Output of a DFT surrogate for real and hypothetical materials (not calculations).

Zr19Ge5 (P2/m), (100) surface by ML-r2SCAN meta-GGA => γ<sub>surf</sub> 1.76 J m-2
(001) ordered Cs<sub>1.5</sub>Na<sub>0.5</sub>NpS<sub>3</sub> surface (C2/m) by ML-r²SCAN+rVV10 => γ<sub>surf</sub> 0.43 J m-2
(211) Li<sub>2</sub>Ge<sub>3</sub>B<sub>12</sub> surface (Pbcn) by ML-r2SCAN meta-GGA => γ<sub>surf</sub> 1.85 J m-2
(10-10) Mg<sub>3</sub>U<sub>2</sub>Si<sub>3</sub> surface (P6/mmm) by ML-r2SCAN meta-GGA => γ<sub>surf</sub> 1.10 J m-2